Values estimated by a neural network (not first-principles results).

Calculations on Cu2CdGeTe4 (space group I-42m) with ML-r2SCAN+rVV10, quasi-harmonic to first order yield a mean linear thermal expansion coefficient at 300 K from r2SCAN of 9.1 ppm/K.

With ML-DFT (r2SCAN), we obtain for ScV3Re3Sn3B18W3 (space group Pmmn) an average linear thermal expansivity at T = 300 K of 6.0 ppm/K.

With ML-DFT (r2SCAN), we obtain for V5Se8 (space group C2/m) an average linear thermal expansivity at T = 300 K of 12.9 ppm/K.

With ML-r2SCAN, quasi-harmonic to first order, we obtain for Y2Cu7 (space group R-3m) a mean linear thermal expansion coefficient at 300 K from r2SCAN of 15.2 ppm/K.

With ML-r2SCAN, quasi-harmonic to first order, we obtain for PtZn2Ge (space group P63/mmc) a mean linear thermal expansion coefficient at 300 K from r2SCAN of 15.3 ppm/K.

Calculations on CaNb2O4 (space group Cmm2) with ML-DFT (r2SCAN) yield an average linear thermal expansivity at T = 300 K of 6.4 ppm/K.

Calculations on RaY4GeTe3N4 (space group P-1) with ML-r2SCAN+rVV10, quasi-harmonic to first order yield a mean linear thermal expansion coefficient at 300 K from r2SCAN of 9.5 ppm/K.

With ML-r2SCAN, quasi-harmonic to first order, we obtain for HfCo4As2 (space group C2) a mean linear thermal expansion coefficient at 300 K from r2SCAN of 11.5 ppm/K.